- YLuCl2O2 (space group P4/nmm, no. 129), T/K = 300: ML-r2SCAN+rVV10 lattice thermal conductivity κ_pure of isotopically pure material 4 W/mK